Approximate values from a learned model for known or invented materials:

ML-HSE06 run on ErSbSe4 [Ccce, No. 68] (remark: 4f levels left out) finished: estimated band gap = 0.2 eV
ML-HSE06 run on AlRh3O6 [C2/m] finished: estimated band gap = 3.0 eV
ML-DD-RSH-CAM with spin-orbit coupling run on CuHgGaS3 [I-42d, No. 122] finished: estimated band gap = 1.6 eV
ML-HSE06 run on Ba2CoPdO6 [Fm-3m, No. 225] finished: estimated band gap = 0.0 eV
ML-HSE06 run on LiCuPS4 [Pnma] finished: estimated band gap = 1.0 eV
ML-HSE06 run on C13H9ClO [P-1, No. 2] finished: estimated band gap = 3.3 eV
ML-HSE06 run on TcAg7Br14 [R-3, No. 148] finished: estimated band gap = 0.0 eV
ML-evGW0 run on Rb4Sn2Si3O12 [R-3c, No. 167] finished: estimated band gap = 6.3 eV
ML-HSE06 run on CsIn3Te5 [P21/c, No. 14] finished: estimated band gap = 1.8 eV
ML-HSE06 run on Gd3BO6 [Cmc21, No. 36] finished: estimated band gap = 5.8 eV
ML-G0W0 with spin-orbit coupling run on Nd2O2S (neodymium oxysulfide) [P-3m1, No. 164] (remark: 4f levels left out) finished: estimated band gap = 4.5 eV
ML-HSE06 run on LuCuSeS [P3m1, No. 156] finished: estimated band gap = 2.3 eV
ML-HSE06 run on Zn2SnTe4 [P-42m] finished: estimated band gap = 0.5 eV
ML-HSE06 run on Ga5O6(AsO4) [P1, No. 1] finished: estimated band gap = 4.1 eV
ML-DD-r2SCANH with spin-orbit coupling run on CaSnP2 [R3, No. 146] finished: estimated band gap = 2.0 eV
ML-HSE06 run on AgIn5Se8 [Pmma, No. 51] finished: estimated band gap = 0.7 eV
ML-HSE06 run on TaAsPCl13 [Cmc21, No. 36] finished: estimated band gap = 3.9 eV
ML-HSE06 run on GaSi3Sb [Cc, No. 9] finished: estimated band gap = 0.9 eV
ML-HSE06 run on Cs3SrH15CN6 [P-1] finished: estimated band gap = 3.9 eV
ML-DD-r2SCANH with spin-orbit coupling run on BePO2N [Cm, No. 8] finished: estimated band gap = 9.3 eV
ML-HSE06 run on Ag5SbTe6 [C2/m, No. 12] finished: estimated band gap = 0.0 eV
ML-HSE06 run on Cs2UOSe3 [Immm, No. 71] finished: estimated band gap = 1.2 eV
ML-HSE06 run on YAl2V8(SbO3)11 [R32, No. 155] finished: estimated band gap = 2.3 eV
ML-HSE06 run on Ba2FeCrO5 [P-62m, No. 189] finished: estimated band gap = 3.0 eV